Ti [P63/mmc, no. 194], Ni at infinite dilution / ML-r2SCAN / solution energy relative to the elemental solute: 0.26 eV
glassy 55.4HfO2–31.6SiO2–13Ta2O5 (mol%) / ML-r2SCAN (remark: a learned potential made the glass) / total dielectric constant (electronic + ionic): 12.6
β-Ga0.75Al1.25O3/β-Ga1.5Al0.5O3 interface grown on β-Ga2O3(001) / an ML model of a dielectric-dependent hybrid with spin–orbit coupling (remark: this method failed a lab check) / VBO (β-Al1.25Ga0.75O3 relative to β-Al0.5Ga1.5O3): -0.20 eV
Sc5O4N [Imma, no. 74], neutral vacant O site (Va_O), at the O-rich extreme / ML-r2SCAN / formation enthalpy: 6.15 eV
barium tin telluride (BaSn4Te5) [Immm, no. 71], temperature: 300 / ML-r2SCAN+rVV10 / isotopically pure average lattice thermal conductivity at room temperature (r2SCAN, BTE): 0.84 W/(m·K)
glassy Ge12Se58Te30 / ML-r2SCAN+rVV10 (remark: a learned potential made the glass) / formation energy: -0.01 eV/atom
glassy Sb14Ge5Se67S14 / an ML model of a learned potential / specific mass: 4.25 g/cc
Sr3CaCu4O8 [P-1], Ca and Sr on each other's sites, charge: 0 / ML-r2SCAN / antisite pair formation energy (nearby sites): 0.14 eV
amorphous In42Si35B23 oxide / ML-r2SCAN+rVV10 (remark: a learned potential made the glass) / gravimetric density: 4.23 g/cc
ZrMo2/GaAs(110) metal-semiconductor junction / ML-r2SCAN / interfacial energy: 0.18 J m-2
Ta2Ir2Ba3CuO12 [Pn-3m, no. 224] / ML-PBEsol / bulk modulus B: 198 GPa
Nb3Au/Ga2AsP(110) metal-semiconductor junction / ML-r2SCAN with HSE06 band edges (remark: this method failed a lab check) / Schottky barrier to the conduction band: 0.98 eV
In0.625Ga0.375As0.5625Sb0.4375/ZnTe0.75S0.25 interface grown on InAs(110) / ML-HSE06 with spin–orbit coupling (remark: this method failed a lab check) / CBO (ZnS0.25Te0.75 relative to In0.625Ga0.375As0.5625Sb0.4375): 0.67 eV
W2O2(VO4)(V2O7) [P21/c] / ML-r2SCAN+U / hole effective mass: 5.0 mₑ
Ca(111) on Si-ended La2SiO5(010) (X1 oxyorthosilicate structure) / ML-r2SCAN+rVV10 (remark: this method failed a lab check) / ideal work of separation (W_sep): 1.00 J m-2
Lu5Si3/Si(111) metal-semiconductor junction, with Mg segregated at the interface / ML-r2SCAN with HSE06 band edges (remark: this method failed a lab check) / Schottky barrier to the conduction band: 0.27 eV
IrMnAsO6 [P-31c, no. 163] / ML-r2SCAN+U / formation energy: -1.36 eV/atom
strontium indium selenide (SrIn2Se4) [Fddd, no. 70], Sr antisite on the In site (Sr_In), under the most favorable growth conditions for the defect / ML-r2SCAN+rVV10 with HSE06 band edges (remark: further charges may be stable) / formation energy for E_F in the middle of the band gap: 1.38 eV
MgS0.75Se0.125Te0.125/ZnSe on GaAs(001) / ML-HSE06 with spin–orbit coupling (remark: this method failed a lab check) / CBO (ZnSe relative to MgS0.75Se0.125Te0.125): -0.47 eV
ZrRh3/Si(111) metal-semiconductor junction, with Pt segregated at the interface / ML-r2SCAN with HSE06 band edges (remark: this method failed a lab check) / Schottky barrier to the conduction band: 0.64 eV
AgScHfS4 [Imma] / ML-HSE06 / estimated band gap: 1.55 eV
lithium tungsten nitride (Li3WN3) [Cc, no. 9] / ML-r2SCAN / m_e*: 1.25 mₑ
AgBi3O5 [C2/m] / ML-r2SCAN (remark: without LO-TO splitting) / highest-frequency Γ mode without LO–TO splitting: 604 1/cm
CdBeSi2P4 [I-4, no. 82], Li incorporated on the Cd sublattice (Li_Cd) / ML-r2SCAN with HSE06 band edges (remark: further charges may be stable) / acceptor ionization energy (0/-): 0.07 eV
BaAgZn intermetallic [P4/mmm, no. 123], (112) slab / ML-RPBE / *OH adsorption energy ΔE from RPBE: -1.40 eV
Cs2Ni3S4 [P63/mmc], at 300 K / ML-r2SCAN+rVV10 / k_L (no isotope scattering): 3.6 W/(m·K)
Cd2HfO4 [Cmm2], (021) surface, from the bulk band edges / ML-HSE06 / valence band maximum below the vacuum level: 6.87 eV
a-SiO2/a-HfO2 (oxide layer: 50% Al + 50% Lu, 10.9×10¹⁴ cations/cm²) / ML-r2SCAN (remark: a learned potential made the glass; this method failed a lab check; the HfO2 is largely crystalline) / ΔV_T: -0.091 V
CuSe2Cl (2L) / ML-r2SCAN+rVV10 (remark: this method failed a lab check) / interfacial work of separation: 0.284 J m-2
ZnLiP3O9 [P212121, no. 19] / ML-r2SCAN / formation energy: -2.30 eV/atom
BeCu on InP(110) / ML-r2SCAN / interfacial energy: 1.17 J m-2
K2SnCl6(111) contacted by Co2MnSi(111) / ML-r2SCAN+rVV10 with HSE06 band edges (remark: this method failed a lab check) / Schottky barrier to the conduction band: -0.04 eV